Estimates, from a fitted model

# ML-estimated relative permittivity; ML-estimated melting point T_m [kelvin]; ML-estimated bulk modulus [GPa]; ML-estimated fundamental band gap [eV]
Cs2S12TeW3 10.4 920 18.1 1.9
La0.99Nd0.01TaO4 39.7 2100 142 4.2
NdGaS3 17.5 1400 75 2.3
TbGa3(BO3)4 11.7 1500 179 6.0
SrSn(GeO3)3 8.7 1700 104 4.6
CaAs2O5.98S0.02 9.6 1500 124 5.2
CuBi2V2H6O12 [Pbca, orthorhombic] 12.7 860 47.3 2.3
Ba2EuTaO6 36.1 2500 132 3.8